At the ML-r²SCAN level, Eu2GeO3Cl2 in I4/m shows an estimated logarithmic volume derivative of the minimum direct bandgap of 0.24 eV.
At the ML-r²SCAN level, In2SrAs2 in P2_1/m shows a zero-point vibrational energy of 23.0 meV atom⁻¹.
According to ML-r2SCAN+rVV10 and r2SCAN, HfSr2Se2S2 in I4/mmm has a conduction-band polaron mass of 0.48 m_e.
At the ML-r²SCAN level, SrPd5Si3 in Cmcm shows an average interband contribution to Im(ε) in the 800–2500 nm range of 38.1.